Machine-learning estimates for possibly hypothetical materials

- β-AlGaO3/β-In0.25Ga1.75O3 on β-Al1.25In0.5Ga0.25O3(001): an ML model of a dielectric-dependent hybrid + SOC (remark: this method failed a lab check) barrier height for holes going from β-AlGaO3 to β-In0.25Ga1.75O3 -0.1 eV
- β-Ga1.5Al0.5O3/β-Al0.75In0.5Ga0.75O3 heterojunction, (010) orientation, at the in-plane lattice constant of β-Al1.5Ga0.5O3: an ML model of a dielectric-dependent hybrid + SOC (remark: this method failed a lab check) barrier height for holes going from β-Al0.5Ga1.5O3 to β-Al0.75In0.5Ga0.75O3 -0.1 eV
- PbTi0.75Zr0.25O3/PbTi0.5Hf0.5O3 heterojunction, (001) orientation, at the in-plane lattice constant of LaGaO3: an ML model of a dielectric-dependent hybrid + SOC (remark: this method failed a lab check) barrier height for holes going from PbZr0.25Ti0.75O3 to PbHf0.5Ti0.5O3 0.0 eV
- β-AlGa0.5In0.5O3/β-Al0.5In0.25Ga1.25O3 heterojunction, (001) orientation, at the in-plane lattice constant of β-Al1.5In0.5O3: an ML model of a dielectric-dependent hybrid + SOC (remark: this method failed a lab check) barrier height for holes going from β-AlIn0.5Ga0.5O3 to β-Al0.5In0.25Ga1.25O3 -0.1 eV
- β-Al1.25In0.25Ga0.5O3/β-BiGaO3 on β-Al0.75Ga1.25O3(−201): an ML model of a dielectric-dependent hybrid + SOC (remark: this method failed a lab check) barrier height for holes going from β-Al1.25In0.25Ga0.5O3 to β-BiGaO3 -1.3 eV
- SrZrO3/Ba0.5Sr0.5Zr0.25Sn0.75O3 on K0.5Na0.5TaO3(001): an ML model of a dielectric-dependent hybrid + SOC (remark: this method failed a lab check) barrier height for holes going from SrZrO3 to Ba0.5Sr0.5Zr0.25Sn0.75O3 0.2 eV
- KNbO3/La0.5Bi0.5LuO3 on SrTiO3(001): an ML model of a dielectric-dependent hybrid + SOC (remark: this method failed a lab check) barrier height for holes going from KNbO3 to La0.5Bi0.5LuO3 -1.2 eV
- potassium tantalate/PbTi0.25Hf0.75O3 heterojunction, (001) orientation, at the in-plane lattice constant of BiGa0.75In0.25O3: an ML model of a dielectric-dependent hybrid + SOC (remark: this method failed a lab check) barrier height for holes going from KTaO3 to PbHf0.75Ti0.25O3 -1.2 eV
- β-Al0.75In0.25GaO3/β-Al0.75Ga1.25O3 on β-Al1.5Ga0.5O3(010): an ML model of a dielectric-dependent hybrid + SOC (remark: this method failed a lab check) barrier height for holes going from β-Al0.75In0.25GaO3 to β-Al0.75Ga1.25O3 0.1 eV
- K0.5Na0.5SbO3/PbZrO3 on KTaO3(001): an ML model of a dielectric-dependent hybrid + SOC (remark: this method failed a lab check) barrier height for holes going from K0.5Na0.5SbO3 to PbZrO3 -1.3 eV
- barium titanate/lanthanum gallate heterojunction, (001) orientation, at the in-plane lattice constant of BiAl0.25Sc0.75O3: an ML model of a dielectric-dependent hybrid + SOC (remark: this method failed a lab check) barrier height for holes going from BaTiO3 to LaGaO3 0.3 eV
- potassium niobate/KNb0.75Ta0.25O3 heterojunction, (001) orientation, at the in-plane lattice constant of NaNbO3: an ML model of a dielectric-dependent hybrid + SOC (remark: this method failed a lab check) barrier height for holes going from KNbO3 to KTa0.25Nb0.75O3 0.1 eV
- BaGe0.5Sn0.5O3/potassium tantalate heterojunction, (001) orientation, at the in-plane lattice constant of SrSnO3: an ML model of a dielectric-dependent hybrid + SOC (remark: this method failed a lab check) barrier height for holes going from BaSn0.5Ge0.5O3 to KTaO3 0.1 eV
- Sr0.5Pb0.5Ti0.25Ge0.75O3/calcium stannate heterojunction, (001) orientation, at the in-plane lattice constant of Ba0.5Ca0.5Zr0.5Hf0.5O3: an ML model of a dielectric-dependent hybrid + SOC (remark: this method failed a lab check) barrier height for holes going from Sr0.5Pb0.5Ti0.25Ge0.75O3 to CaSnO3 1.4 eV
- BiInO3/LaScO3 on Ba0.5Pb0.5TiO3(001): an ML model of a dielectric-dependent hybrid + SOC (remark: this method failed a lab check) barrier height for holes going from BiInO3 to LaScO3 0.8 eV
- lead metastannate/Pb0.5Sr0.5SnO3 heterojunction, (001) orientation, at the in-plane lattice constant of BaHf0.25Ti0.75O3: an ML model of a dielectric-dependent hybrid + SOC (remark: this method failed a lab check) barrier height for holes going from PbSnO3 to Sr0.5Pb0.5SnO3 0.1 eV
- K0.5Ag0.5NbO3/BiGa0.25Sc0.75O3 on BaZr0.25Ge0.75O3(001): an ML model of a dielectric-dependent hybrid + SOC (remark: this method failed a lab check) barrier height for holes going from K0.5Ag0.5NbO3 to BiGa0.25Sc0.75O3 -0.5 eV
- β-Ga2O3/β-AlGaO3 heterojunction, (010) orientation, at the in-plane lattice constant of β-Ga2O3: an ML model of a dielectric-dependent hybrid + SOC (remark: this method failed a lab check) barrier height for holes going from β-Ga2O3 to β-AlGaO3 0.0 eV
- PbTi0.25Sn0.75O3/BaTi0.75Zr0.25O3 heterojunction, (001) orientation, at the in-plane lattice constant of PbSn0.75Ti0.25O3: an ML model of a dielectric-dependent hybrid + SOC (remark: this method failed a lab check) barrier height for holes going from PbSn0.75Ti0.25O3 to BaZr0.25Ti0.75O3 0.6 eV
- La0.5Y0.5Sc0.75Lu0.25O3/Sr0.5Ba0.5ZrO3 heterojunction, (001) orientation, at the in-plane lattice constant of Ba0.5Pb0.5Hf0.5Ti0.5O3: an ML model of a dielectric-dependent hybrid + SOC (remark: this method failed a lab check) barrier height for holes going from La0.5Y0.5Sc0.75Lu0.25O3 to Ba0.5Sr0.5ZrO3 0.7 eV
- CaHf0.25Zr0.75O3/Y0.5Bi0.5Al0.25Lu0.75O3 heterojunction, (001) orientation, at the in-plane lattice constant of KTaO3: an ML model of a dielectric-dependent hybrid + SOC (remark: this method failed a lab check) barrier height for holes going from CaZr0.75Hf0.25O3 to Y0.5Bi0.5Al0.25Lu0.75O3 -1.6 eV
- Ba0.5Pb0.5Hf0.5Ti0.5O3/Ba0.5Pb0.5SnO3 on SrTiO3(001): an ML model of a dielectric-dependent hybrid + SOC (remark: this method failed a lab check) barrier height for holes going from Ba0.5Pb0.5Hf0.5Ti0.5O3 to Ba0.5Pb0.5SnO3 0.6 eV
- silver tantalate/KSb0.75Nb0.25O3 heterojunction, (001) orientation, at the in-plane lattice constant of SrTiO3: an ML model of a dielectric-dependent hybrid + SOC (remark: this method failed a lab check) barrier height for holes going from AgTaO3 to KNb0.25Sb0.75O3 1.1 eV
- β-Ga2O3/β-Al1.25Ga0.75O3 on β-In0.25Ga1.75O3(010): an ML model of a dielectric-dependent hybrid + SOC (remark: this method failed a lab check) barrier height for holes going from β-Ga2O3 to β-Al1.25Ga0.75O3 0.1 eV